Approximate values: calculated results with some random noise added.

Applied to C_As at the In0.5Al0.5As/In0.5Ga0.5As(001) interface (1.44×10¹⁴ cm⁻²), approximate HSE06 gives the site energy when replacing arsenic in the interior of In0.5Ga0.5As, with the main interface site taken as zero as 0.12 eV.
With approximate HSE06, the metastable (2−/3−) CTL below the CBM for the complex formed by a fluorine atom occupying an oxygen lattice site and a germanium atom occupying an yttrium lattice site in cubic yttrium oxide is 0.3 eV.
Density functional theory with approximate r²SCAN puts the site energy when replacing gallium in the interior of GaN, with the main interface site taken as zero for In in place of Al or Ga at the interface of AlN on GaN(0001) (2.85×10¹⁴ per cm²) at 0.2 eV.
Turning to La migration by the interstitial mechanism in HfO2 (Pca21, polar orthorhombic, charge +3) (remark: In r2SCAN a form with the displaced host atom further from the guest, or the host further rearranged, lies up to 0.3 eV below the lowest compact form; The r2SCAN search in 96 sites also met a path whose top is at only about 2.9 eV), the approximate r²SCAN upper-bound migration energy E_m parallel to the (0 1 0) plane amounts to about 3.17 eV.
For the In impurity occupying Si site 5 in layer 1 of an amorphous Ti0.50Si0.50 contact to Si (3 Ti and 3 Si neighbors, wide sample 1), approximate r2SCAN (VASP, relaxed) gives the shift in the Schottky barrier for electrons as 0.03 eV.
Based on approximate HSE06, the binding energy E_b for neutral pair from neutral constituents (energy cost of separating the pair) for the complex formed by a phosphorus atom occupying a tellurium lattice site and a cadmium vacancy in zinc-blende cadmium telluride (remark: the host may rearrange around P_Te–v_Cd(0); P_Te–v_Cd can rearrange into a lower defect) is estimated at 0.85 eV.
The approximate r2SCAN+rVV10 with HSE06 band edges prediction for the conduction-band offset (SiC2N4 minus K3AuO) of cubic SiC2N4 (110) on top of cubic K3AuO (110) is 1.65 eV.
Based on approximate r²SCAN, the migration barrier E_m in the [0 1 0] direction for Zr_i migration in IGZO (P2/m, No. 10, ordered crystalline, 4+ charge state) (remark: In r2SCAN a form with the displaced host atom further from the guest, or the host further rearranged, lies up to 0.9 eV below the lowest compact form) is estimated at about 1.55 eV.
In the approximate r²SCAN description of the complex formed by a germanium atom occupying a zirconium lattice site and a fluorine interstitial defect in m-zirconia (remark: Ge_Zr–F_i can rearrange into a lower defect), the metastable (1−/2−) CTL above the VBM is about 3.56 eV.
Our approximate HSE06 with spin–orbit coupling estimate of the ΔE_seg (bulk reference) for an amorphous Ti0.50Si0.50 contact on Si (wide sample 9) with Ga in place of the Si atom at site 1 in the film (adjacent to 2 Ti and 2 Si) is about -1.30 eV.
If approximate r²SCAN is used for the complex formed by a boron vacancy and a hydrogen interstitial defect in boron nitride (F-43m, No. 216), the resulting (0/1−) CTL above the VBM is about 0.8 eV.
With the approximate r2SCAN+rVV10 with HSE06 band edges functional, the electron Schottky barrier for cubic PbSe (100) contacted by cubic HoRh (110) (remark: this method failed a lab check: a barrier's change between two metals on one substrate; 4f levels left out) works out to 0.1 eV.
